Estimates for ideal, clean interfaces

1. Nb4AlC3(0001) (P6_3/mmc) with a LaTe(100) (Fm-3m) overlayer: surrogate r2SCAN+rVV10 work per unit area to separate the interface into two free surfaces 1.9 J/m2
2. P4/mbm V3B2(100) on Pnnm PtGe2(110): surrogate r2SCAN+rVV10 work per unit area to separate the interface into two free surfaces 3.6 J/m2
3. NiAl(110)/rutile-type TiO2(110) stack: surrogate r2SCAN+rVV10 (remark: this method failed a lab check: a work of adhesion's change between two substrates) reversible work per unit area to separate the interface into two free surfaces 1.3 J/m2
4. Pr2O2Se(0001) (P-3m1) with a Pd7Se4(010) (P2_12_12) overlayer: surrogate r2SCAN+rVV10 (remark: this method failed a lab check: work of separation) work per unit area to separate the interface into two free surfaces 1.1 J/m2
5. HfZrO4(001) (P-1) [baddeleyite (001)] with a TiAl(001) (P4/mmm) overlayer: surrogate r2SCAN+rVV10 (remark: this method failed a lab check: work of separation) work per unit area to separate the interface into two free surfaces 2.9 J/m2
6. TiPtGe(110) (F-43m) with a CaCd2Sb2(0001) (P-3m1) overlayer: surrogate r2SCAN+rVV10 work per unit area to separate the interface into two free surfaces 1.7 J/m2
7. Re(0001)/BaWO4(001) stack: surrogate r2SCAN+rVV10 (remark: this method failed a lab check: a work of adhesion's change between two substrates) reversible work per unit area to separate the interface into two free surfaces 0.8 J/m2
8. Fm-3m TaC(100) on P212121 BaGeO3(001): surrogate r2SCAN+rVV10 (remark: this method failed a lab check: work of separation) work per unit area to separate the interface into two free surfaces 0.8 J/m2
9. BaWO4(001) (I4_1/a) with a PtSn2(111) (Fm-3m) overlayer: surrogate r2SCAN+rVV10 (remark: this method failed a lab check: work of separation) work per unit area to separate the interface into two free surfaces 0.4 J/m2
10. NbGe2(10-10) (P6_222) with a Nb5N6(10-12) (P6_3/mcm) overlayer: surrogate r2SCAN+rVV10 work per unit area to separate the interface into two free surfaces 3 J/m2
11. Nb2GaC(0001) (P6_3/mmc) with a Hf5Si3(10-10) (P6_3/mcm) overlayer: surrogate r2SCAN+rVV10 work per unit area to separate the interface into two free surfaces 4.7 J/m2
12. SrMg2Sb2(10-11) (P-3m1) with a ZnO2H2(010) (P2_12_12_1) overlayer: surrogate r2SCAN+rVV10 work per unit area to separate the interface into two free surfaces 1.1 J/m2
13. GaN(111)B (F-43m) with a PtCoO2(01-12) (R-3m) overlayer: surrogate r2SCAN+rVV10 (remark: this method failed a lab check: work of separation) work per unit area to separate the interface into two free surfaces 2 J/m2
14. TaN(11-20) (P-62m) with a SrAg5(10-10) (P6/mmm) overlayer: surrogate r2SCAN+rVV10 work per unit area to separate the interface into two free surfaces 1.9 J/m2
15. Ir3Si(001) (I4/mcm) with an YSi2(001) (I4_1/amd) overlayer: surrogate r2SCAN+rVV10 work per unit area to separate the interface into two free surfaces 4.7 J/m2
16. Li(110) (Im-3m) with a V(100) (Im-3m) overlayer: surrogate r2SCAN+rVV10 work per unit area to separate the interface into two free surfaces 1.9 J/m2
17. P-3m1 TiSe2(0001) on R-3m NaInSe2(01-12): surrogate r2SCAN+rVV10 (remark: this method failed a lab check: work of separation) work per unit area to separate the interface into two free surfaces 0.2 J/m2
18. Cr3Si(111) (Pm-3n) with a Mo2GaC(0001) (P6_3/mmc) overlayer: surrogate r2SCAN+rVV10 work per unit area to separate the interface into two free surfaces 5.7 J/m2
19. Fd-3m ZrW2(110) on P-43m Cu3VSe4(110): surrogate r2SCAN+rVV10 (remark: this method failed a lab check: work of separation) work per unit area to separate the interface into two free surfaces 3 J/m2
20. P63/mmc Zn(0001) on Pa-3 ZnSe2(100): surrogate r2SCAN+rVV10 (remark: this method failed a lab check: work of separation) work per unit area to separate the interface into two free surfaces 0.6 J/m2
21. Si(100) (Fd-3m) with a TlInS2(0001) (P6_3/mmc) overlayer: surrogate r2SCAN+rVV10 work per unit area to separate the interface into two free surfaces 0.8 J/m2
22. Pd(111) (Fm-3m) with a CaAg(010) (Cmcm) overlayer: surrogate r2SCAN+rVV10 work per unit area to separate the interface into two free surfaces 3 J/m2
23. BaF2(111) (Fm-3m) with a ZnTe(111)B (F-43m) overlayer: surrogate r2SCAN+rVV10 work per unit area to separate the interface into two free surfaces 0.3 J/m2
24. SnO2(110) (P4_2/mnm) with a KErTe2(10-14) (R-3m) overlayer: surrogate r2SCAN+rVV10 work per unit area to separate the interface into two free surfaces 0.9 J/m2